# Output of a DFT surrogate

We ran ML-DFT-r2SCAN on WRb2K6S3O16 (space group P-421m, No. 113) and found that its predicted volume deformation potential of the band gap aV is -0.6 eV.
When CdZnS2 (space group Pna21) is calculated with ML-DFT-r2SCAN, the predicted volume deformation potential of the band gap aV is -3.2 eV.
When W2CaBaO8 (space group Pnma, No. 62) is calculated with ML-DFT-r2SCAN, the predicted volume deformation potential of the band gap aV is -0.2 eV.
We ran ML-DFT-r2SCAN on ZnSi2 (space group P21/c, No. 14) and found that its predicted volume deformation potential of the band gap aV is 0.7 eV.
When IrSI (space group Pbca) is calculated with ML-r2SCAN+rVV10, the predicted volume deformation potential of the band gap aV is -0.1 eV.
We ran ML-r2SCAN+rVV10 on NaSr2IO6 (space group P21/c) and found that its predicted volume deformation potential of the band gap aV is -5.6 eV.
We ran ML-DFT-r2SCAN on Sr3BaGe2 (space group Pmc21, No. 26) and found that its predicted volume deformation potential of the band gap aV is 1.1 eV.
When Bi14Co7SmRbO30 (space group P2/c, No. 13) is calculated with ML-DFT-r2SCAN (remark: 4f levels left out), the predicted volume deformation potential of the band gap aV is 2.7 eV.